Surrogate-model predictions

## PrAlO3(01-12) (R-3c)/TmOI(001) (P4/nmm) stack
ML-r2SCAN+rVV10 results
ideal work of separation (W_sep): 0.7 J/m²

## PtSb(10-10) (P6_3/mmc)/CuSbS2(001) (Pnma) stack
ML-r2SCAN+rVV10 results
remark: this method failed a lab check: work of separation
ideal work of separation (W_sep): 0.43 J/m²

## Fe4N(100) (Pm-3m)/TiRe(111) (Pm-3m) stack
ML-r2SCAN+rVV10 results
ideal work of separation (W_sep): 5.37 J/m²

## AgMg(110) on Ca-ended CaSnO3(010) (orthorhombic perovskite structure)
ML-r2SCAN+rVV10 results
remark: this method failed a lab check: a work of adhesion's change between two substrates
separation work: 1.08 J/m²

## Im-3m W(100) on P-6m2 MoC(10-10)
ML-r2SCAN+rVV10 results
ideal work of separation (W_sep): 5.95 J/m²

## Sc2Si2O7(110)/CuPd(110) interface
ML-r2SCAN+rVV10 results
remark: this method failed a lab check: a work of adhesion's change between two substrates
separation work: 0.96 J/m²

## TiAl(101) (P4/mmm)/CoCr2O4(111) (Fd-3m) stack
ML-r2SCAN+rVV10 results
remark: this method failed a lab check: work of separation
ideal work of separation (W_sep): 3.04 J/m²

## Pm-3m BaMoO3(100) on I4/mmm Sr3Ti2O7(001)
ML-r2SCAN+rVV10 results
remark: this method failed a lab check: work of separation
ideal work of separation (W_sep): 2.88 J/m²